Formula, Symmetry, Theory, Shear modulus [GPa]
TiTaO3F3, R3, ML-DFT (r2SCAN), 38.5